ML-DFT (r2SCAN) predicts that ScTaN2 (#194) has an E_form of -1.86 eV/atom. ML-DFT (r2SCAN) predicts that LiBaGdS3 (#63) has a predicted E_gap of 2.25 eV. ML-DFT (r2SCAN) gives MgWON2 (#1) a predicted E_gap of 1.37 eV. ML-DFT (r2SCAN) gives glassy Co43Fe26B16Si15 (remark: a learned potential made the glass) a mass per unit volume of 7.40 g/cm^3. ML-DFT (r2SCAN) predicts that a neutral nitrogen vacancy defect in K3ScN2 (#14) (N-rich limit) has an energy of formation of 2.52 eV. ML-r2SCAN, quasi-harmonic to first order predicts that Al6Co5Hg15Au20 (#1) has a r2SCAN-calculated average linear thermal expansivity at T = 300 K of 19.1 ppm/°C. an ML model of a dielectric-dependent hybrid + spin-orbit coupling gives Ba0.5Ca0.5TiO3/Ba0.5Pb0.5SnO3 on Ba0.5Sr0.5Hf0.75Ti0.25O3(001) (remark: this method failed a lab check) a valence-band edge of the first layer above that of the second layer of 0.30 eV. ML-DFT (r2SCAN) gives a PdTe2/AlGaN2 (10-10) Schottky junction a γ_int of 1.78 J m-2.